formula, symmetry, case, method, remark, result
monoclinic Cs₂Gd₆N₂Te₇, C2/m, -, ML-r2SCAN+rVV10, -, formation energy -1.70 eV per atom
EuSi2 on ZnSe(001), -, -, ML-r2SCAN, -, interface energy per unit area -0.82 J/m2
amorphous Sn₁₃.₅Si₁₂.₈La₈.₃O₆₅.₃, -, -, ML-r2SCAN+rVV10, a learned potential made the glass, tensile modulus 86 GPa
IrGe/4H-SiC(0001̄), -, -, ML-r2SCAN, -, interface energy per unit area 1.24 J/m2
amorphous SnS (atomic ratio Sn:S = 18:82), -, -, ML-r2SCAN+rVV10, a learned potential made the glass, tensile modulus 15.8 GPa
trigonal SiO₂(101̄0) covered by L12 Ni₃Si(100), -, -, ML-r2SCAN+rVV10, this method failed a lab check, ideal work of separation 2.89 J/m2
cubic caesium magnesium chloride, Pm3̄m, -, ML-r2SCAN+U and HSE06, -, high-frequency dielectric constant 2.89
monoclinic RbRu(SO₄)₂, C2/m, -, ML-r2SCAN+U, -, high-frequency dielectric constant 3.00
trigonal RuAu₂GaO₄, P3̄m1, -, ML-r2SCAN+U, -, formation energy -1.04 eV per atom
cubic Cs₂Hf₂Sb₂Pd₂Pt (1 0 0) surface, F4̄3m, -, ML-r2SCAN, -, work function 2.20 eV
tetragonal Fe₅Ga₃, I4/m, -, ML-r2SCAN, -, Drude plasma frequency 5.17 eV
amorphous GaGeSbTe (atomic ratio Ga:Ge:Sb:Te = 24:35:15:26), -, -, ML-r2SCAN+rVV10, a learned potential made the glass, tensile modulus 49.0 GPa
OsSiS, P21/c, "(100) surface, from the bulk band edges", ML-HSE06, -, VBM depth below vacuum 5.69 eV
InGa2P3, Cc, Ru on In's site, ML-r2SCAN+rVV10 with HSE06 band edges, further charges may be stable, (-/0) thermodynamic transition level above the valence band edge 1.27 eV
monoclinic GeTaSbO₆, Cc, -, ML-r2SCANh, -, high-frequency dielectric constant 4.41
AgBO2, P21, -, ML-r2SCAN+rVV10, -, valence-band hole effective mass 2.30 m_e